Estimated by a model fitted to DFT

| compound | system | theory | remark | double donor level (+/2+) below Ec [eV] |
|---|---|---|---|---|
| C-type yttria | Ge_Y–Zn_Y center | ML-predicted HSE06 | shallow levels aren't counted | 4.89 |